Machine-learning estimates, not calculations

According to ML-predicted HSE06, a defect pair of a Ti-on-Hf substitution and a Ta-on-Hf substitution in polar orthorhombic HfO2 (space group Pca2_1, #29) (remark: shallow levels aren't counted) has a transition level above valence band (+3/+2) of 0.3 eV.